Surrogate-model predictions

Formula & Space group & Case & Method & Remark & Result \\
\hline
4H-SiC & P63mc & first-neighbour pair formed by the Pt-on-C substitution and Ga substituting for Si & surrogate HSE06 & shallow levels aren't counted & ε(0/-1) above the valence band maximum 2.16 eV \\
Hf0.5Zr0.5O2 in hafnia's polar orthorhombic form, with Hf and Zr in alternate (001) planes & - & complex of Sc at a Zr site and Y on the Hf site & estimated HSE06 & shallow levels aren't counted & position of the 0/-2 level above the VBM 1.15 eV \\
α-GaN & - & Ga_i-N_i complex & surrogate HSE06 & shallow levels aren't counted & thermodynamic charge transition level (+2/0) from the valence band 2.44 eV \\
monoclinic HfO2 & P21/c & complex of Cd replacing a Hf atom and a Cd_Hf substitution & ML-predicted HSE06 & shallow levels aren't counted & -2/-4 charge-state transition energy above the VBM 1.92 eV \\
monoclinic ZrO2 & - & In on Zr's site next to Sr on Zr's site & surrogate HSE06 & shallow levels aren't counted & position of the -1/-3 level above the VBM 1.75 eV \\
quartz (SiO2) & P3221 & Be_i-Li_i pair & ML-HSE06 & shallow levels aren't counted & position of the +1/-1 level above the VBM 6.81 eV \\
HfSiO4 & I41/amd & Al on Hf's site next to La on Hf's site & surrogate HSE06 & shallow levels aren't counted & ε(0/-1) − E_V 1.06 eV \\
rutile GeO2 & - & Na on Ge's site next to interstitial H & estimated HSE06 & shallow levels aren't counted & energy of the -1/-2 transition above the valence band top 1.42 eV \\
rutile SnO2 & - & substitutional bromine on the oxygen sublattice paired with an extra, interstitial chromium atom & surrogate HSE06 & shallow levels aren't counted & +2/+1 level, VBM-referenced 2.19 eV \\